LaCoRhSi2 [I-4m2, No. 119]; ML-r²SCAN; imaginary part of the interband dielectric function at 5 eV 8.40